Surrogate-model predictions for materials that may not exist:

compound; symmetry; theory; remark; result
hexagonal Tc(0001)/monoclinic ScTaO4(110) stack; -; ML-r²SCAN+rVV10 with HSE06 band edges; this method failed a lab check; p-type SBH 4.1 eV
Hf2Sc4Ta3Ti2Co6; R-3m; ML-r²SCAN; -; root mean square (RMS) electron velocity on the Fermi surface 2.2 ×10⁵ m/s
HfTi3Sn2O10; C2/m; ML-r²SCAN shifted to the HSE06 gap; -; theoretical maximum power conversion efficiency of a 0.5 μm thick solar cell from direct absorption 3 %
Nd3Y3Co2O12; Cmc21; ML-r²SCAN; -; average phonon frequency ⟨ω⟩ 326 cm-1